Estimates for ideal, clean interfaces

| crystal | theory | work of separation [J/m²] |
|---|---|---|
| Pnma Ru2Si(100) on Fm-3m Rh2P(110) | estimated r2SCAN+rVV10 | 3.76 |